Crystal & Symmetry & System & Method & Remark & Result \\
\hline
MgCdMn2S4 & I-42m & - & ML-r²SCAN & - & direction-averaged phonon thermal conductivity of the isotopically pure crystal at 300 K from the Boltzmann transport equation with r2SCAN 9.8 W/(m·K) \\
SrNiH3 & Pm-3m & - & ML-r²SCAN & - & bulk modulus K 86 GPa \\
triclinic ScGaIBr3 & P1 & - & ML-HSE06 & - & estimated band gap 2.69 eV \\
cubic SmYFe4(111) & F-43m & - & ML-r²SCAN & - & E_ads(F) from r2SCAN -2.76 eV \\
Nb & Im-3m & dilute Ru solute & ML-r²SCAN & - & enthalpy of dissolution of the solute from its elemental form -1.14 eV \\
B30.4La9.6O60 glass & - & - & ML-r2SCAN+rVV10 & a learned potential made the glass & mass density ρm 3.58 g/cm³ \\
Si–Al–B–O–N glass (22.9 at.% Si, 9.3 at.% Al, 6.6 at.% B, 44 at.% O and 17.1 at.% N) & - & - & ML-r2SCAN+rVV10 & a learned potential made the glass & tensile modulus 112 GPa \\
GeAsTeS glass (atomic ratio Ge:As:Te:S = 14:60:4:22) & - & - & ML-r2SCAN+rVV10 & a learned potential made the glass & energy of formation from the elements 0.02 eV/atom \\